A fitted model's guesses for known or invented materials (not calculations)

## Cu$_{3}$La$_{3}$Te$_{3}$SeS$_{2}$ (P$\bar{1}$, No. 2), evaluated at temperature T = 300 K
ML-DFT-r2SCAN results
median phonon lifetime (heat-carrying modes): 12 ps

## Mn$_{2}$Sc$_{2}$Y$_{2}$La$_{2}$Ba$_{6}$S$_{17}$ (R$\bar{3}$c, No. 167), evaluated at temperature T = 300 K
ML-r2SCAN+rVV10 results
median phonon lifetime (heat-carrying modes): 9 ps